Machine-learning estimates, not calculations

When a single F atom replacing Se adjacent to an empty W lattice site in bulk 2H-WSe2 is calculated with ML-estimated HSE06, the equilibrium binding energy at the valence band's top is 1.45 eV.

We ran estimated HSE06 on W substituting for Ga as a nearest neighbour of Al on the Ga sublattice in β-Ga2O3 (space group C2/m) and found that its binding energy at E_F = mid-gap is -0.05 eV.

We ran ML-estimated HSE06 on the Al_Zn-Si_In complex in crystalline InGaZnO4, with Ga and Zn ordered in rows and found that its Fermi-level-dependent binding energy at mid-gap is -0.19 eV.

When Hf at a Ga site next to Si substituting for Ga in zinc-blende GaAs is calculated with ML-estimated HSE06, the binding energy (positive if they attract) (Fermi level at mid-gap) is -0.27 eV.

When the Ni_Mo-Ti_Mo pair in bulk 2H-MoS2 is calculated with estimated HSE06, the reaction energy gain for Ni_Mo(-1) + Ti_Mo(-1) → Ni_Mo–Ti_Mo(-2) is 0.06 eV.

We ran surrogate HSE06 on interstitial Li next to interstitial Mn in wurtzite GaN (space group P63mc) and found that its energy gain upon Li_i(+1) + Mn_i(0) + e⁻ → Li_i–Mn_i(0) is 0.29 eV.

We ran ML-HSE06 on substitutional S on the O sublattice beside a Na atom occupying a La site in hexagonal La2O3 and found that its binding energy (positive if they attract) (Na_La(-2) + S_O(+6) → Na_La–S_O(+4)) is 3.38 eV.

We ran ML-estimated HSE06 on a Cl atom at an interstitial site paired with a Cu_i interstitial in bulk hexagonal BN and found that its binding energy of the neutral pair is 2.94 eV.

We ran ML-predicted HSE06 on a nearest-neighbor pair of Zr at an In site and W in place of one In atom in zinc-blende InP and found that its binding energy (positive if they attract) (Fermi level at the conduction band's bottom) is 0.12 eV.

We ran estimated HSE06 on the V_N-O_i pair in beta-Si3N4 and found that its neutral-state association energy is 3.62 eV.

When a complex of Ba substituting for Zr and an extra, interstitial Fe atom in monoclinic ZrO2 is calculated with surrogate HSE06, the binding energy with the Fermi level at the host's own trapped hole's level is -0.34 eV.

When Al on In's site next to Hf on Ga's site in In0.5Ga0.5As, with In and Ga in alternate (001) planes (the real alloy is mostly random) is calculated with ML-estimated HSE06, the reaction energy gain for Al_In(0) + Hf_Ga(+1) → Al_In–Hf_Ga(+1) is -0.01 eV.

When a N_i interstitial beside an extra, interstitial Li atom in 2H-AlN is calculated with estimated HSE06, the binding energy for E_F pinned at mid-gap is 1.37 eV.

We ran ML-predicted HSE06 on a missing Al atom beside a Mg_Al substitution in zinc-blende AlAs and found that its equilibrium binding energy at mid-gap is -0.07 eV.

We ran estimated HSE06 on a complex of one C atom in place of a host O atom and substitutional O on the Sn site at nearest-neighbour separation in cassiterite (SnO2) and found that its energy lowering upon pairing, C_O(+2) + O_Sn(-2) → C_O–O_Sn(0) is 5.72 eV.

We ran estimated HSE06 on the Se_O substitutional defect with one Mn atom in an interstitial position as its nearest neighbour in bixbyite In2O3 (space group Ia-3) and found that its binding energy (positive if they attract) (Se_O(0) + Mn_i(0) → Se_O–Mn_i(0)) is 0.17 eV.

When a N_i interstitial beside an extra, interstitial K atom in m-HfO2 is calculated with ML-predicted HSE06, the neutral binding energy is 3.6 eV.

When the first-neighbour pair formed by the C-on-Cd substitution and substitutional As on the Cd site in zinc-blende CdTe is calculated with ML-HSE06, the binding energy when E_F lies at mid-gap is 0.25 eV.

We ran surrogate HSE06 on Al on the Y sublattice as a nearest neighbour of the Ga_Y substitutional defect in cubic Y2O3 (space group Ia-3) and found that its binding energy of the -2 complex is 0.49 eV.

When Zn at a site normally held by Si adjacent to one Ga atom in place of a host Si atom in α-quartz SiO2 (space group P3221) is calculated with ML-HSE06, the neutral binding energy is 1.29 eV.

We ran surrogate HSE06 on Hf on Ti's site next to Li on Ti's site in tetragonal SrTiO3 (space group I4/mcm) and found that its binding energy (positive if they attract) (Hf_Ti(0) + Li_Ti(-1) → Hf_Ti–Li_Ti(-1)) is -0.01 eV.

When a nearest-neighbor pair of Li replacing an Al atom and Ca in place of one Al atom in α-Al2O3 is calculated with ML-predicted HSE06, the binding energy (positive if they attract) (Fermi level at the conduction band's bottom) is -0.82 eV.

We ran surrogate HSE06 on Pd on Si's site next to interstitial Cl in diamond cubic Si (space group Fd-3m) and found that its energy gain upon Pd_Si(0) + Cl_i(+1) → Pd_Si–Cl_i(+1) is 0.98 eV.

When a nearest-neighbor pair of a Fe_i interstitial and gallium substituting for hafnium in Hf0.5Zr0.5O2 in hafnia's polar orthorhombic form, with Hf and Zr in alternate (001) planes is calculated with ML-HSE06, the E_B (neutral) is 3.55 eV.